Surrogate-model predictions

Crystal, Method, Remark, Result
Fm-3m LaTe(100) on F-43m SiC(100), surrogate r²SCAN+rVV10, this method failed a lab check: work of separation, work of interfacial separation 3.58 J/m2
CoAl (110) coating on anti-CdI2-type Nb2C (01−11), surrogate r²SCAN+rVV10, "this method has passed no lab check, and failed one on pairs that react", work of separation (WoS) 3.55 J/m2
Sc5Ge3 (10-11) (P63/mcm) covered by Zn (0001) (P63/mmc), surrogate r²SCAN+rVV10, -, work of interfacial separation 1.94 J/m2
P63/mmc ZrNi3(10-11) on Fm-3m Ir(111), surrogate r²SCAN+rVV10, -, work of interfacial separation 4.81 J/m2
R-3c Ga2O3(01-12) on P21/m HfS3(001), surrogate r²SCAN+rVV10, -, work of interfacial separation 0.38 J/m2
Fm-3m RbBr(100) on Pbcn MgNb2O6(010), surrogate r²SCAN+rVV10, -, work of interfacial separation 0.62 J/m2
Pnma HfSi(210) on P63/mmc Zn(0001), surrogate r²SCAN+rVV10, -, work of interfacial separation 1.83 J/m2
Fm-3m Ni(111) on Pm-3m BaNbO3(100), surrogate r²SCAN+rVV10, -, work of interfacial separation 2.48 J/m2